Rough figures, taken from calculations and perturbed at random.

Approximate HSE06 with spin–orbit coupling | In0.1875Al0.8125As0.6875P0.3125/Al0.25Ga0.75As0.625P0.375 on GaAs(001) | valence band step from Al<sub>0.25</sub>Ga<sub>0.75</sub>As<sub>0.625</sub>P<sub>0.375</sub> to In<sub>0.1875</sub>Al<sub>0.8125</sub>As<sub>0.6875</sub>P<sub>0.3125</sub> | about -0.34 eV
In the case of K migration by the interstitial mechanism in HfSiO4 (I41/amd, zircon-type, charge +1), the E<sub>m</sub> (3D, upper bound) from approximate r²SCAN is 2.5 eV.
Based on approximate HSE, the (+/0) donor level below the conduction band for selenium on a lattice site paired with fluorine at an interstitial site in c-Si is estimated at about 0.39 eV.
For the solute–vacancy pair binding energy (negative = repulsive) of the tin–vacancy pair moving on the tungsten sublattice in bcc W (Im-3m, No. 229), approximate r²SCAN yields 0.9 eV.
For the p-type Schottky barrier height of V2C on β-Ga2O3(-201) (remark: this method failed its lab check), approximate r2SCAN with HSE06 band edges yields 3.84 eV.
Approximate r2SCAN+rVV10 with HSE06 band edges predicts the conduction band step from ZrSSe to BN for BN/ZrSSe bilayer to be 4.41 eV.
Entry for a barium atom occupying a hafnium lattice site paired with an oxygen-site vacancy in monoclinic HfO<sub>2</sub> (P2<sub>1</sub>/c, No. 14): approximate r²SCAN (-/2-) double acceptor level above the valence band = 4.89 eV.
The entry for Mn migration by the interstitial mechanism in La2O3 (P-3m1, hexagonal, charge +2, unpaired electrons: 5) (remark: The lowest form's or the saddle's largest moves, in the smaller cell and then in HSE06, add up to over 0.8 Å, so HSE06's value is less sure) records the approximate r²SCAN E<sub>m</sub> (3D, upper bound) as about 2.4 eV.
For the (0/-) acceptor level above the valence band of a zirconium atom occupying an aluminum lattice site in w-AlN, approximate HSE yields 5.29 eV.
Question: For antimony substituted for nitrogen at the interface of AlN grown on GaN(0001) (impurity sheet density 2.85×10¹⁴ cm⁻²), what is the solute energy within AlN referenced to that within GaN in approximate HSE? Answer: about 1.73 eV.
According to approximate HSE, the (0/-) acceptor level above the valence band for an oxygen atom occupying an arsenic lattice site paired with an arsenic-site vacancy in zinc-blende AlAs (F-43m, No. 216) (remark: the host may rearrange around O_As–v_As(0); the host may rearrange around O_As–v_As(-1); O_As–v_As can rearrange into a lower defect) equals 1.27 eV.
The approximate r2SCAN+rVV10 with HSE06 band edges data give the conduction band step from CaF<sub>2</sub> to La<sub>2</sub>TiO<sub>5</sub> for an orthorhombic La<sub>2</sub>TiO<sub>5</sub>(001)/cubic CaF<sub>2</sub>(110) heterostructure as -1.80 eV.
Next is Sr on Hf's site next to Ta on Hf's site in monoclinic HfO2 (P21/c) (remark: the host may rearrange around Sr_Hf(0)), where approximate HSE puts the binding energy E<sub>b</sub> (neutral defects, positive means attraction) at 3.94 eV.
With exchange and correlation described by approximate HSE, the (0/2-) transition level above the valence band for F on O's site next to interstitial H in wurtzite BeO (P63mc) is about 8.4 eV.
For a hexagonal LiPd(0001)/monoclinic CoGe(100) stack, the approximate r2SCAN+rVV10 work of separation W<sub>sep</sub> is 2.99 J/m^2.
The approximate HSE prediction for the (0/-) acceptor level below the conduction band of C on O's site next to Mg on Ga's site in β-Ga2O3 (C2/m) is 0.67 eV.
